All values below are estimates from a machine-learned model of what the named method would give, not calculations or measurements. Some random noise has been added.

In this work, the binding energy (drop in energy from two distant neutral defects to one neutral pair) for Y2O3 containing one Mn atom in an interstitial position and a single Ru interstitial as nearest neighbours at the ML-HSE06 level is about 1.03 eV.
In ML-r2SCAN, the relaxed interfacial work of separation associated with the Ta(110)-on-In2O3(110) (bixbyite structure) interface carrying 2.8e14 atoms/cm² of P (remark: not checked against measurements) is 2.41 J/m².
The table lists the ML-HSE06 pair binding energy (energy of the isolated neutral defects minus that of the neutral pair) for germanium with interstitial Nb sitting right next to substitutional vanadium as 2.2 eV.
The entry for an extra Pt atom between lattice sites attached to the vacancy-dopant cluster Mg4V in Si (remark: all defects neutral) records the ML-HSE06 stepwise interstitial binding energy as 2.9 eV.
Checked the ML-HSE06 cumulative binding energy for a vacancy with one Ge and three Sb on neighbouring lattice sites in Si (remark: all defects neutral) and got 4.94 eV.
The predicted pair binding strength (energy by which the neutral pair lies below its separate neutral constituents) for the Pd_i defect and Al at an interstitial site on neighbouring sites in germanium, using ML-HSE06, is 1.40 eV.
Our ML-r2SCAN estimate of the segregation energy (minimum dopant energy over interface sites minus its energy within the semiconductor) for Cr at an interstitial site at the boundary between Si(001) and a film of amorphous Y0.6B0.4O1.5 (remark: an idealized interface; a learned potential made the glass) is 0.4 eV.
Applied to an interstitial Na atom attached to a vacancy with one B on neighbouring lattice sites in silicon, ML-HSE06 gives the neutral-interstitial binding energy as 2.7 eV.
At the ML-r2SCAN level, the work of separation for the interface between Sn(100) and CaF2(111) (fluorite structure) containing B at 6.1 atoms per nm² (remark: not checked against measurements) is 0.2 J/m2.
The entry for the V(110)/LiTaO3(10-10) (lithium niobate structure) interface with Ti at 3/4 monolayer coverage (remark: not checked against measurements) records the ML-r2SCAN work of separation (relaxed, with the impurity staying on whichever surface gives the lower energy) as about 2.5 J/m².
In ML-r2SCAN+rVV10, the work of separation (relaxed, with the impurity staying on whichever surface gives the lower energy) associated with the Sb(0001)-on-CoSi2(110) (fluorite structure) interface carrying an amount of C equivalent to 0.43 ML (remark: this method has passed no lab check, and failed one on pairs that react) is about 1.5 J/m2.
For ZrO2 (P21/c) with the S_i defect sitting right next to an interstitial Li atom, the ML-HSE06 pair dissociation energy (energy needed to split the neutral pair into isolated neutral defects) is 3.59 eV.
According to ML-r2SCAN, the bulk-to-interface segregation energy for an interstitial Nb atom at the Ge(111) face beneath a layer of Y5Ge3 (Mn5Si3 type) (remark: an idealized interface) equals about -3.59 eV.
Checked the ML-r2SCAN segregation energy per dopant atom for substitutional Al at the interface of Nb5Si3 on Ge(111) (remark: an idealized interface) and got about -0.8 eV.
Our ML-r2SCAN estimate of the best-site segregation energy (interface minus semiconductor interior) for the B_i defect at the plane of contact between Ni3Sb and Si(001) (remark: an idealized interface) is -3.48 eV.
The predicted segregation energy per atom (most stable interface position minus a position inside the semiconductor) for substitutional Sb on the Si site at the Si(111) face beneath a layer of WP2 (remark: an idealized interface), using ML-r2SCAN, is about -0.6 eV.
For the Cu3Au(111)/IrO2(110) (rutile structure) junction incorporating 7.5 atoms of O per square nanometre (remark: this method has passed no lab check, and failed one on pairs that react), ML-r2SCAN+rVV10 gives the relaxed separation work (lower of the values for leaving the impurity on the film or on the substrate) as 2.22 J/m2.
Next is an adsorbed Sc atom paired with one Mo atom adsorbed on the sheet at nearest-neighbour distance in monolayer WSe2 (remark: all defects neutral), where ML-HSE06 puts the pairwise binding energy at 3.0 eV.
